Estimates, from a fitted model

# ML-estimated Debye temperature [K]
Li3TbSi2 | 443
Sr-Mn-Ta compound SrMnTa | 190
Nd-Gd compound Nd0.8Gd0.2 [P6_3/mmc] | 160
Cs0.95Ni0.05 | 45.4
BaWO3 | 410
HgV6Al2H6I2O | 281
Hf3GeC2 | 445
silver magnesium tantalum oxide Ag3Mg2TaO6 | 347